Predictions of a model fitted to DFT for materials that may not exist (not first-principles results):

MoRh on an a-SiO$_{2}$ substrate was studied in ML-r2SCAN (remark: a learned potential made the glass; this method failed a lab check), where its effective metal work function equals 4.33 eV. Within ML-r2SCAN, crystalline Nb3Cd on amorphous Al2O3 with 7 O/nm² between them (remark: a learned potential made the glass; this method failed a lab check) is found to have an effective metal work function of 4.18 eV. crystalline MoN on an a-HfSiO$_{4}$ substrate was studied in ML-r2SCAN (remark: a learned potential made the glass; this method failed a lab check), where its effective metal work function equals 4.38 eV. Within ML-r2SCAN, CoSb on amorphous HfO2 (remark: a learned potential made the glass; this method failed a lab check) is found to have an effective metal work function of 4.79 eV.